Machine-learning estimates, not calculations

TiO2, +1 state of the Cl_O–V_O complex, anatase by estimated r2SCAN => migration barrier 2.71 eV
zinc-blende GaAs, S atom at an interstitial site carrying total charge -2 by ML-HSE06 => diffusion barrier 1.14 eV
BN in P63/mmc, interstitial Bi in the +1 charge state, hexagonal by surrogate r2SCAN => rate-limiting migration barrier 0.25 eV
AlAs, interstitial Ca atoms carrying total charge +2, zinc-blende by ML-predicted r2SCAN => migration energy 1.56 eV
zinc-blende CdTe, interstitial Cr with charge 0 by ML-estimated r2SCAN => migration enthalpy 0.49 eV
YF3 in Pnma, Te on interstitial sites with charge 0, orthorhombic by ML-predicted HSE06 => kinetic barrier to long-range diffusion 0.66 eV
SiC in F-43m, Zr migration by the vacancy mechanism, 3C, on C's site, paired with a vacancy of C, charge 0 by surrogate r2SCAN => hopping barrier for long-range diffusion 5.68 eV
Al2O3, interstitially diffusing Mn with charge +1, θ-phase by ML-r2SCAN => migration energy 0.35 eV
BAs in F-43m, interstitial Ru atom, q = +2, zinc-blende by ML-estimated HSE06 => migration enthalpy 2.61 eV
rhombohedral YOF, interstitial Cd atoms with charge 0 by surrogate r2SCAN => hopping barrier for long-range diffusion 1.25 eV
SnO2 in P42/mnm, K migration by the interstitial mechanism, rutile, charge +1 by surrogate r2SCAN => migration barrier 0.43 eV
Y2O3 in Ia-3, Sr migration by the vacancy mechanism, bixbyite, on Y's site, paired with a vacancy of Y, charge -4 by ML-predicted r2SCAN => hopping barrier for long-range diffusion 2.65 eV